{"compound": "La3InN2", "space_group": "P63/mmc", "method": "ML-r²SCAN", "plasma frequency [eV]": 3.18}
{"compound": "W", "space_group": "Pm-3n", "system": "dilute Pd solute", "method": "ML-r²SCAN", "heat of solution from its element [eV]": 0.66}
{"compound": "Sc11Nb6Fe3Cu4W9", "space_group": "I4mm", "method": "ML-r²SCAN", "shear modulus [GPa]": 56}
{"compound": "amorphous Ni89C11 at 2.257 g/cm³", "method": "ML-r²SCAN", "remark": "a learned potential made the glass", "static dielectric constant": 15.6}
{"compound": "AgIn2AsS2", "space_group": "I-4m2", "system": "magnesium-for-indium substitution", "method": "ML-HSE06", "remark": "further charges may be stable", "transition level above valence band (0/-1) [eV]": 0.07}
{"compound": "β-Al0.75Ga1.25O3/β-Al0.5In0.25Ga1.25O3 heterojunction grown on β-Al0.5Ga1.5O3(−201)", "method": "an ML model of a dielectric-dependent hybrid + SOC", "remark": "this method failed a lab check", "hole barrier from the first layer into the second [eV]": -0.30}
{"compound": "film of tetragonal TiAl3(112) on orthorhombic YFeO3(100)", "method": "ML-r2SCAN+rVV10", "remark": "this method failed a lab check", "work of separation [J/m²]": 2.12}
{"compound": "SrZrTeO6", "space_group": "P312", "system": "tellurium-site vacancy, in the growth that favours it most", "method": "ML-r2SCAN with HSE06 band edges", "remark": "further charges may be stable", "formation energy with Fermi level in mid gap [eV]": 7.86}
{"compound": "kesterite Cu2ZnGeTe4(001)/trigonal Er2O2Se(0001) interface", "method": "ML-r2SCAN+rVV10 with HSE06 band edges", "remark": "4f levels left out", "valence offset (film less substrate) [eV]": 0.45}
{"compound": "ZnMoO3", "space_group": "Pnma", "system": "Zn/Mo site exchange, charge: 0", "method": "ML-r2SCAN+U", "energy to exchange two nearby atoms [eV]": 1.34}
{"compound": "BaLi2ZrSn2F14", "space_group": "Cc", "method": "ML-r²SCAN", "hole mass [m_e]": 14.7}
{"compound": "SrCaMgP2", "space_group": "Cmc21", "system": "sodium-for-calcium substitution", "method": "an ML model of the study of a defect (r2SCAN, against HSE06's band edges)", "remark": "further charges may be stable", "defect's formation energy in mid-gap, under the growth that favours it [eV]": 0.51}
{"compound": "LaMg2ScO5", "space_group": "P21/c", "method": "ML-r²SCAN", "shear modulus [GPa]": 78}
{"compound": "In2HgBi3Te6Pb3", "space_group": "R3m", "method": "ML-r²SCAN", "predicted band gap [eV]": 0.00}
{"compound": "LiAlO2", "space_group": "I41/amd", "system": "Li vacancy", "method": "ML-r2SCAN with HSE06 band edges", "remark": "further charges may be stable", "transition level above valence band (+1/0) [eV]": 0.63}
{"compound": "ErSi/c-BN(110) stack", "method": "ML-r2SCAN with HSE06 band edges", "remark": "this method failed a lab check; 4f levels left out", "electron barrier [eV]": 2.78}
{"compound": "amorphous SiO2/HfO2 with an oxide layer of 50% Bi and 50% Ca", "method": "ML-r²SCAN", "remark": "a learned potential made the glass; this method failed a lab check; the HfO2 is largely crystalline", "threshold shift [V]": -0.878}
{"compound": "LaAu4In3", "space_group": "R-3m", "method": "ML-r²SCAN", "bulk modulus [GPa]": 83}
{"compound": "GaAs0.4375Sb0.5625/In0.625Ga0.375As heterojunction grown on CdS0.5625Se0.4375(110)", "method": "ML-HSE06 + SOC", "remark": "this method failed a lab check", "hole barrier from the first layer into the second [eV]": 0.41}
{"compound": "Au3In/BP(110) stack", "method": "ML-r²SCAN", "interface energy [J/m²]": 1.48}
{"compound": "melt-quenched amorphous Zr0.78Al0.15Sc0.07O1.89", "method": "ML-r2SCAN+rVV10", "remark": "a learned potential made the glass", "Young's modulus [GPa]": 142}
{"compound": "melt-quenched amorphous SrAlOxNy (Sr:Al = 70:30, O:N = 70:30)", "method": "ML-r²SCAN", "remark": "a learned potential made the glass", "formation energy [eV/atom]": -2.27}
{"compound": "Sr2GeO4 (strontium orthogermanate)", "space_group": "Fddd", "system": "(001) surface plane, from the bulk band edges", "method": "ML-HSE06", "ionization potential [eV]": 7.33}
{"compound": "K0.5Ag0.5TaO3/AgNbO3 heterojunction grown on K0.5Ag0.5TaO3(001)", "method": "an ML model of a dielectric-dependent hybrid + SOC", "remark": "this method failed a lab check", "hole barrier from the first layer into the second [eV]": -0.62}